These calculated values have been blurred a little, so none is exact

Crystal & Case & Theory & Binding energy of the 0 complex [eV] \\
\hline
monoclinic HfO2 & Ba_Hf-S_O pair & approximate HSE06 & 1.9 \\